Surrogate-model predictions for real and hypothetical materials (not calculations).

According to ML-r2SCAN+rVV10, TiN(001) on HfC(110) (rock salt structure) (remark: this method failed a lab check) has a work of separation of 2.92 J/m².

According to ML-r2SCAN+rVV10, MgAl2GeN4 [I-42m, #121] has a shear modulus G of 111 GPa.

At the ML-HSE06 hybrid DFT level, Ra6SbP2N9 [R-3m, #166] shows an ε_inf of 5.34.

According to ML-r2SCAN+rVV10, the (211) surface of Ge3SrC4O12 [I4mm] has a surface energy γ of 0.40 J/m².